Calculated results with some random noise added

## wurtzite GaN in P63mc, C-on-N substitution adjacent to the C_Ga substitutional defect
approximate HSE06 results
neutral complex dissociation energy: 4.26 eV

## diamond cubic Si, extra Si atom between lattice sites paired with one P atom in place of a host Si atom at nearest-neighbour distance
approximate HSE06 results
remark: P_Si–Si_i(-1) has rearranged away from the named sites
reaction energy gain for P_Si(+1) + Si_i(-1) + e⁻ → P_Si–Si_i(-1): 2.08 eV

## HfZrO4 in Pc, Ta_Hf-V_O pair, an ordered alloy
approximate HSE06 results
remark: some electrons of Ta_Hf–v_O(-5) may be the host's own; Ta_Hf–v_O(-5) may not be converged; some electrons of Ta_Hf(-3) may be the host's own
energy lowering upon pairing, Ta_Hf(-3) + v_O(-2) → Ta_Hf–v_O(-5): 0.42 eV

## HfO2 in Pca21, Ta replacing a Hf atom next to an extra, interstitial H atom
approximate HSE06 results
remark: some electrons of Ta_Hf–H_i(-5) may be the host's own; some electrons of Ta_Hf(-4) may be the host's own
pair binding energy at total charge -5: 0.14 eV